Machine-learned estimates follow: all values approximate what the named method would give, and none is a calculation or measurement. Some random noise has been added.

Entry for the Zn_i defect at the interface of Pt2Ge on Si (100) (remark: an idealized interface): surrogate r²SCAN bulk-to-interface transfer energy (dopant energy at the best interface site minus that in the semiconductor) = -2.6 eV.
For the dopant segregation energy (best interface site relative to the semiconductor interior, negative if the interface is preferred) for the zinc-on-Si substitution at the interface between CrGe (FeSi type) and Si (111) (remark: an idealized interface), the surrogate r²SCAN value is -2.32 eV.
The surrogate r²SCAN dopant segregation energy for the TiPt3/Si (111) interface with an extra manganese atom between lattice sites (remark: an idealized interface) is about -1.27 eV.
The interface segregation energy (referenced to the dopant inside the semiconductor, negative if the best interface site attracts it) for an interstitial scandium atom at the interface between V (bcc) and Si (110) (remark: an idealized interface), according to surrogate r²SCAN, is -3.0 eV.
In surrogate r²SCAN, the bulk-to-interface segregation energy associated with the Zr_i defect at the plane of contact between PdGe and Si (100) (remark: an idealized interface) is -2.5 eV.
As for the ScGe/Ge (100) interface with an extra copper atom between lattice sites (remark: an idealized interface), the interface segregation energy (lowest-energy interface site minus semiconductor bulk site) with surrogate r²SCAN comes out at -1.3 eV.
What does surrogate r²SCAN give for the dopant segregation energy (best interface site relative to the semiconductor interior, negative if the interface is preferred) of a single scandium interstitial in the interfacial region of YPb2 (relaxed from COD 1523371)/Si (111) (remark: an idealized interface)? -2.35 eV.
For a system consisting of the Al_i defect at the Si (100) face beneath a layer of TaSn2 (relaxed from COD 1527604) (remark: an idealized interface), the surrogate r²SCAN segregation energy (dopant energy at the best interface site minus that inside the semiconductor) is -2.8 eV.
With surrogate r²SCAN, the segregation energy per dopant atom for arsenic occupying one Si site located at the Si (100)/a-SiO2 boundary (remark: an idealized interface; a learned potential made the glass) is -0.44 eV.
The surrogate r²SCAN result for the interfacial dopant segregation energy of a single gallium atom replacing Si sitting between the Mo film and the Si (100) surface (remark: an idealized interface) is about -0.8 eV.
With exchange and correlation described by surrogate r²SCAN, the best-site segregation energy (interface minus semiconductor interior) for the boron-on-Si substitution at an interface site in the Nb4N5/Si (100) stack (remark: an idealized interface) is about -0.78 eV.
According to surrogate r²SCAN, the best-site segregation energy (interface minus semiconductor interior) for an interface between ZrRh3 and Si (100) containing aluminum on a host lattice site (remark: an idealized interface) equals about -2.0 eV.
For indium occupying one Si site at the plane of contact between Hf5Ge3 and Si (110) (remark: an idealized interface), the dopant segregation energy (best interface site relative to the semiconductor interior, negative if the interface is preferred) expected from surrogate r²SCAN is about -1.36 eV.
We report the surrogate r²SCAN dopant segregation energy (positive if the dopant prefers the semiconductor interior to every interface site) for an extra nitrogen atom between lattice sites at an interface site in the Li/Si (111) stack (remark: an idealized interface) as -2.6 eV.
Within surrogate r²SCAN, the interface segregation energy (referenced to the dopant inside the semiconductor, negative if the best interface site attracts it) for an extra molybdenum atom between lattice sites placed at the Cr-on-Si (111) interface (remark: an idealized interface) comes to about -3.37 eV.
System: interstitial silver at the buried interface of LaSi2-covered SiGe (100) (remark: an idealized interface); functional: surrogate r²SCAN; interface segregation energy: -2.6 eV.
The surrogate r²SCAN data give the segregation energy (final minus initial energy as the dopant leaves the semiconductor interior for the best interface site) for one tin atom in place of a host Si atom at the buried interface of Li-covered Si (111) (remark: an idealized interface) as about -0.6 eV.
Modelling Hf on Si (100) with a substitutional bismuth atom at the interface (remark: an idealized interface) with surrogate r²SCAN, one finds that the best-site segregation energy is about -0.6 eV.
